Learned estimates of DFT results for known or invented materials (not calculations).

compound	space group	method	average electron effective mass [m_e]
AuRbI2Br2	P2_1/c	ML-r2SCAN+rVV10	1.2
SrTlSCl	R3m	ML-r2SCAN+rVV10	0.8
potassium neptunium fluoride (KNpF4)	Cmmm	ML-r2SCAN	11
C2H9Sb4NaO3S	P-1	ML-r2SCAN+rVV10	0.7